crystal	space group	case	functional	remark	result
trigonal AcMoP2O8	P-3, #147	-	ML-r2SCANh	-	static dielectric constant κ 12.9
orthorhombic Ga5As3S3	Pmm2, #25	interstitial As, in the growth that favours it most	ML-r2SCAN with HSE06 band edges	further charges may be stable	defect formation energy at mid-gap 2.47 eV
hardystonite (ZnCa2Si2O7)	-	(001) face	ML-r2SCAN+rVV10	-	ionization potential (IP) 3.75 eV
rhombohedral Ir5Fe3Zn4	R-3m, #166	-	ML-DFT (r2SCAN)	-	formation energy -0.18 eV/atom
rhombohedral Zr3Sr6Te2O18	R-3m, #166	(0001) face	ML-DFT (r2SCAN)	-	ionization potential (IP) 5.04 eV
CoGa3/diamond(001) interface	-	-	ML-DFT (r2SCAN)	-	interface energy E_int 3.94 J/m²
MgSb2	P21/c	Te on Sb's site	ML-r2SCAN+rVV10 with HSE06 band edges	further charges may be stable	(0/-) charge transition level above the VBM 0.86 eV
tetragonal HfCu3At4	P4_2/mcm, #132	(100) face	ML-DFT (r2SCAN)	-	surface energy per unit area 0.03 J/m²
Mg30NiAlO32	P4/mmm	(110) surface	ML-RPBE	-	ΔE_ads(CH3) at the RPBE level 0.70 eV
orthorhombic IrFe7	Pbcm, #57	-	ML-DFT (PBEsol)	-	bulk resistivity at room temperature 20.8 μΩ·cm
LiNbSe2	P63/mmc	(10-14) surface	ML-DFT (r2SCAN)	-	surface energy per unit area 0.90 J/m²
β-(InxGa1−x)2O3 (x = 0.125)/β-Al1.25In0.5Ga0.25O3 interface on β-AlGaO3(−201)	-	-	an ML model of a dielectric-dependent hybrid + SOC	this method failed a lab check	conduction band offset ΔEc (positive if lower in β-In0.25Ga1.75O3) 0.64 eV
tetragonal ZnCd2MgSe4	I-4, #82	In on the Cd site	ML-hybrid DFT (HSE06)	further charges may be stable	(+/0) charge transition level above the VBM 2.23 eV
cubic LuNaCs2I6	Fm-3m, #225	(100) face	ML-DFT (r2SCAN)	-	ionization potential (IP) 5.88 eV
P4/nmm BaHfN2(001) on I4/mmm Cs2HgO2(110)	-	-	ML-r2SCAN+rVV10 with HSE06 band edges	-	valence band offset ΔEv (positive if lower in Cs2HgO2) 2.31 eV
HgTeS3	R3c	-	ML-r2SCAN and r2SCAN+rVV10	-	high-frequency dielectric constant 9.1
triclinic Hg4Sn4Te5S3	P-1, #2	-	ML-r2SCAN+rVV10, quasi-harmonic to first order	-	αV/3 at 300 K (r2SCAN) 15.6 ppm/K
rhombohedral Al3C2	R-3m, #166	(0001) face	ML-r2SCAN+rVV10	-	surface energy per unit area 1.00 J/m²
NbAu2 on Si(001)	-	-	ML-r2SCAN with HSE06 band edges	this method failed a lab check	Schottky barrier Φn 0.52 eV
orthorhombic Bi2SrBa2	Ibam, #72	-	ML-hybrid DFT (HSE06)	-	estimated band gap 0.88 eV
amorphous Al82P13Hf5 oxide	-	-	ML-r2SCAN+rVV10	a learned potential made the glass	formation energy E_f -3.14 eV/atom
amorphous yttrium aluminum zirconium lanthanum oxynitride (Y0.57Al0.2Zr0.15La0.08O1.437N0.092)	-	-	ML-DFT (r2SCAN)	a learned potential made the glass	static relative permittivity 18.6
Pm2Ti2Te3WO19	P21	at 300 K	ML-r2SCAN+U	-	isotopically pure lattice thermal conductivity 3.5 W/m·K
orthorhombic Zn3Ge2O7	Cmc2_1, #36	(110) face	ML-DFT (r2SCAN)	-	ionization potential (IP) 7.11 eV